Output of a DFT surrogate for materials that may not exist (not first-principles results):

Formula & Symmetry & System & Functional & Remark & Result \\
\hline
monoclinic H2S2O7(100) surface & C2/c & - & ML-r2SCAN & - & valence band maximum below the vacuum level 9.07 eV \\
GeAs2O7 & P63/m & - & ML-r2SCAN & - & conduction-band effective mass 0.44 m0 \\
Pt3Ga on InAlP2(110) & - & - & ML-r2SCAN & - & interfacial energy 0.02 J/m^2 \\
tetragonal Pd15AgBi4 & P4/mmm & neutral v_Bi center, Bi-rich limit & ML-r2SCAN & - & formation enthalpy 1.85 eV \\
Ru3Cd on amorphous HfO2 with 2 O/nm² between them & - & - & ML-r2SCAN & a learned potential made the glass; this method failed a lab check & metal gate effective work function 4.49 eV \\
InAl3P4 & P-43m & Mg on In's site & ML-r2SCAN with HSE06 band edges & further charges may be stable & (0/-) level relative to the valence band maximum 0.15 eV \\
In0.3125Al0.5Ga0.1875As–Al0.75Ga0.25As0.625Sb0.375 heterointerface on InP(001) & - & - & ML-HSE06 with spin–orbit coupling & this method failed a lab check & valence band discontinuity ΔEv (positive if higher in In0.3125Al0.5Ga0.1875As) -0.24 eV \\
orthorhombic Li4Cu2AlSi2BSe10 & P2221 & - & ML-DD-r2SCANH with spin-orbit coupling & - & estimated E_gap 3.25 eV \\